Predictions of a model fitted to DFT for real and hypothetical materials (not calculations)

Calculations on BeB4O7 (Pmn21) with ML-r2SCAN yield a static permittivity of 6.8. Calculations on N (R-3c) with ML-HSE06 yield a static permittivity of 3.62. With ML-r2SCAN+U and HSE06, we obtain for Ba4Bi2O9 (P-1) a static permittivity of 20.3. With ML-r2SCAN and r2SCAN+rVV10, we obtain for RbKTl2Te4 (P4/m) a static permittivity of 14.8.